Machine-learning estimates, not calculations

Q: What does ML-r2SCAN+rVV10 give for TiIr3(111) on a CoSn(20-21) substrate?
A: The work of interfacial separation is 3.8 J/m2.

Q: What does ML-r2SCAN+rVV10 give for AgYTe2(001) on a TbN(100) substrate?
A: The work of interfacial separation is 0.7 J/m2.

Q: What does ML-r2SCAN+rVV10 give for Cu2SnTe3(010) on a LaPd3(100) substrate?
A: The work of interfacial separation is 1.9 J/m2.

Task: estimate the ML-r2SCAN+rVV10 result for RuAs2(010) on a MgMoN2(10-10) substrate.
Answer: work of interfacial separation 1.8 J/m2

Task: estimate the ML-r2SCAN+rVV10 result for Zn2V2O7(110) on a Bi2O2Se(101) substrate.
Answer: work of interfacial separation 0.4 J/m2

Task: estimate the ML-r2SCAN+rVV10 result for ScSb(100) on a NbAs2(20-1) substrate.
Answer: work of interfacial separation 1.2 J/m2

Task: estimate the ML-r2SCAN+rVV10 result for Ba3Nb2O8(0001) on a K3Bi(0001) substrate.
Answer: work of interfacial separation 0.9 J/m2

Task: estimate the ML-r2SCAN+rVV10 result for La10Si8O3(10-10) on an IrO2(101) substrate.
Answer: work of interfacial separation 3.6 J/m2

Q: What does ML-r2SCAN+rVV10 give for ThRh3(100) on a monoclinic Ga2O3(100) substrate (remark: this method failed a lab check: work of separation)?
A: The work of interfacial separation is 1.4 J/m2.

Task: estimate the ML-r2SCAN+rVV10 result for Zr2InN(0001) on a Ge(110) substrate (remark: this method failed a lab check: work of separation).
Answer: work of interfacial separation 3.5 J/m2

Task: estimate the ML-r2SCAN+rVV10 result for rhombohedral BaTiO3(11-20) on an Al2TiO5(010) substrate.
Answer: work of interfacial separation 1.3 J/m2

Task: estimate the ML-r2SCAN+rVV10 result for ScAl3(110) on a trigonal La2O3(01-11) substrate (remark: this method failed a lab check: work of separation).
Answer: work of interfacial separation 1.2 J/m2

Task: estimate the ML-r2SCAN+rVV10 result for F-43m GaP(110) on I4/mmm Na4OI2(001).
Answer: work of interfacial separation 0.2 J/m2

Task: estimate the ML-r2SCAN+rVV10 result for YbHg(110) on a Ni3Si(100) substrate.
Answer: work of interfacial separation 3.3 J/m2

Task: estimate the ML-r2SCAN+rVV10 result for Fd-3m LaPt2(110) on I4/mcm V5Si3(110).
Answer: work of interfacial separation 3.5 J/m2

Task: estimate the ML-r2SCAN+rVV10 result for P63/mmc WB2(0001) on P63mc PbI2(0001) [4H polytype] (remark: this method failed a lab check: work of separation).
Answer: work of interfacial separation 1.1 J/m2